Machine-learning estimates, not calculations

Diffusion of the $\mathrm{Re_{Al}}$-$\mathrm{V_{Al}}$ complex in monoclinic aluminum(III) oxide (No. 12) (θ-phase, charge state -3) was studied in ML-HSE06 hybrid DFT, where its migration barrier equals 2.87 eV.

Au interstitial migration in cubic carborundum (No. 216) (3C, charge state -1) was studied in estimated r2SCAN meta-GGA, where its migration barrier equals 1.74 eV.

Within surrogate r2SCAN meta-GGA, H migration by the interstitial mechanism in InGaAs2 (P-4m2) (ordered zinc-blende, charge -1) is found to have a migration barrier of 0.73 eV.

Mn interstitial migration in cubic carbon (No. 227) (diamond-cubic, charge state +2) was studied in ML-estimated r2SCAN meta-GGA, where its migration barrier equals 1.97 eV.